# Surrogate-model predictions for real and hypothetical materials

ML-r2SCAN gives rhombohedral BaCa<sub>2</sub>V<sub>2</sub>O<sub>8</sub> (space group R-3m) a predicted least direct gap slope with log volume of -1.1 eV.

ML-r²SCAN+rVV10 gives hexagonal KPrS<sub>2</sub> (space group P6<sub>3</sub>/mmc) (remark: 4f levels left out) a predicted least direct gap slope with log volume of 1.6 eV.

ML-r²SCAN+rVV10 predicts that Li2In2TeSe3 (space group Pm) has a predicted least direct gap slope with log volume of -1.7 eV.

ML-r²SCAN+rVV10 gives triclinic C<sub>17</sub>H<sub>16</sub>BrClN<sub>2</sub>Pt (space group P-1) a predicted least direct gap slope with log volume of 0.7 eV.

ML-r2SCAN predicts that cubic MgF<sub>2</sub> (space group Pa-3) has a predicted least direct gap slope with log volume of -7.5 eV.

ML-r2SCAN gives monoclinic Mg<sub>4</sub>Sc<sub>2</sub>N<sub>3</sub>S<sub>3</sub> (space group C2/c) a predicted least direct gap slope with log volume of 0.7 eV.

ML-r2SCAN predicts that orthorhombic Rb<sub>2</sub>AgHoF<sub>6</sub> (space group Pmm2) (remark: 4f levels left out) has a predicted least direct gap slope with log volume of 0.6 eV.